Compound; Space group; Case; Functional; Remark; Result
Hg₀.₆₂₅Zn₀.₃₇₅S₀.₈₁₂₅Te₀.₁₈₇₅/ZnₓCd₁₋ₓS (x = 0.0625) heterojunction on a (110) Ge substrate; -; -; ML-HSE06 with spin–orbit coupling; this method failed a lab check; VBO (Hg₀.₆₂₅Zn₀.₃₇₅S₀.₈₁₂₅Te₀.₁₈₇₅ − Zn₀.₀₆₂₅Cd₀.₉₃₇₅S) 0.84 eV
amorphous Zr₁₈.₇Ta₉.₈Ge₃.₂O₆₈.₃; -; -; ML-r2SCAN+rVV10; a learned potential made the glass; formation energy E_f -3.27 eV/atom
CsSr₂SiO₄F; I4/mcm, tetragonal; -; ML-DFT-r2SCAN; -; εs 10.5
P63/mmc Mo2GaC(0001) on Pm-3m BaZrO3(100), fit 3; -; -; ML-r2SCAN+rVV10; this method failed a lab check; ideal work of separation 2.00 J/m^2
film of Pd (001) on trigonal boria-type B₂O₃ (011̄1); -; -; ML-r2SCAN+rVV10 with HSE06 band edges; -; Schottky barrier height for electrons 3.62 eV
amorphous ScWC (atomic ratio Sc:W:C = 87:9:4); -; -; ML-DFT-r2SCAN; "a learned potential made the glass; the modulus is about 15% above a fully relaxed glass's"; modulus of elasticity in tension 55 GPa
amorphous Sc₂₈.₃Y₉.₄Ta₁.₆O₆₀.₆; -; -; an ML model of a learned potential; -; specific mass 4.41 g/cc
Ta₅Si₃/Cd₂SeTe (110); -; -; ML-DFT-r2SCAN; -; interfacial energy per unit area (γ_int) 1.43 J/m^2
Fe (111) on Te₂O₅ (001); -; -; ML-r2SCAN+rVV10 with HSE06 band edges; this method failed a lab check; Schottky barrier height for electrons 0.74 eV
K₃NbSe₄; Pnma, orthorhombic; substitutional Ba on the K site, in the growth regime where the defect forms most readily; ML-r2SCAN+rVV10 with HSE06 band edges; further charges may be stable; defect formation energy with EF halfway between the VBM and CBM 0.15 eV
Sc6Pt16Ga7; Fm-3m; (110) surface; ML-DFT-r2SCAN; -; surface energy γ 1.45 J/m^2
Sc₃TiNbO₉; P2₁, monoclinic; -; ML-DFT-r2SCAN; -; shear modulus 87 GPa